Predictions of a model fitted to DFT for real and hypothetical materials.

[ML-r2SCAN+rVV10] Ca2BeP2 in Cmc21: modulus of rigidity (G) = 41.2 GPa
[ML-hybrid DFT (HSE06)] TlAlO2 in Cc: predicted bandgap = 3.30 eV
[ML-DFT (r2SCAN)] ScP in contact with GaAs (001): interfacial energy γ = 0.68 J/m^2
[ML-DFT (r2SCAN)] VSb in P213: incompressibility = 87 GPa
[ML-DFT (r2SCAN)] PbF2 in P63/mmc: ε_inf = 3.56
[ML-DFT (r2SCAN)] Ca35Y5Al8Zn32 in P4/mmm: modulus of rigidity (G) = 28.2 GPa
[ML-DFT (r2SCAN)] Zn4SiN4 in Cmc21, (100) slab: valence band maximum below the vacuum level = 4.66 eV
[ML-DFT (r2SCAN)] TaCoN in P4/nmm: electron-phonon resistivity at 300 K = 32.5 micro-ohm cm
[ML-r2SCAN+rVV10 with HSE06 band edges] NiSi2 (110) on AgLaOS (102) (remark: this method failed a lab check): n-type barrier height = 1.00 eV
[ML-r2SCAN+U] BaIn2GeO6 in Pmma, T = 300 K: κ_lat without phonon-isotope scattering = 3.4 W/(m·K)
[ML-DFT (r2SCAN)] La4SnAsS2 in P2/m: ωp = 2.98 eV
[ML-HSE06 with spin–orbit coupling] Al0.5Ga0.5As/ZnSe0.5Te0.5 on Hg0.5Cd0.5S(001) (remark: this method failed a lab check): valence band lineup (Al0.5Ga0.5As measured from ZnSe0.5Te0.5) = 0.27 eV
[ML-DFT (r2SCAN)] SiO2/HfO2 (amorphous, oxide dipole layer with W/Sc = 75/25) (remark: a learned potential made the glass; this method failed a lab check; the HfO2 is largely crystalline): threshold voltage shift ΔVth = -0.156 V
[ML-r2SCAN with HSE06 band edges] PtTe in contact with InP (001) (remark: this method failed a lab check): n-type barrier height = 0.53 eV
[ML-DFT (r2SCAN)] ErAl2N3 in Cc: ε_inf = 5.20
[ML-DFT (r2SCAN)] TaFe4Si2 in Pnnm, (001) slab: surface energy σ = 2.40 J/m^2